Formula  Space group  System  Method  Remark  Result
amorphous ZrN0.36O1.45/GaN stack  -  -  ML-r²SCAN with hybrid band edges  a learned potential made the glass; this method failed a lab check  electron barrier 0.8 eV
BaTiO3/BaGe0.25Hf0.75O3 heterojunction, coherently strained to (001)-oriented SrZrO3  -  -  an ML model of a dielectric-dependent hybrid with spin–orbit coupling  this method failed a lab check  electron barrier from the first layer into the second 2.3 eV
Ba2Ta2O7  Cmcm  -  ML-HSE06 with spin-orbit coupling where it matters, over all directions  -  mean electron mass 0.9 electron masses
Mg17Ta8N24  C2/m  -  ML-PBEsol  -  resistivity at 300 K 68 μΩ cm
Nb6NiRh  Pm-3  (110) surface  ML-BEEF-vdW, on RPBE's structures  -  adsorption energy of CH3 by BEEF-vdW 0.0 eV
hexagonal BaCoGe  P-6m2  -  ML-r²SCAN  -  mean linear thermal expansion at 300 K 14 ppm/K
WSi2(110)/PdSe2 monolayer  -  -  ML-r²SCAN+rVV10  -  unrelaxed work of separation 2.4 J/m²
Hf  P63/mmc  dilute Mn solute  ML-r²SCAN  -  heat of solution from its element 0.4 eV